Estimated by a model fitted to DFT

| Crystal | Case | Theory | Fixed-charge binding energy (q = +2) [eV] |
|---|---|---|---|
| rutile SnO2 | single N interstitial paired with Lu at a site normally held by Sn at nearest-neighbour distance | ML-HSE06 | 1.62 |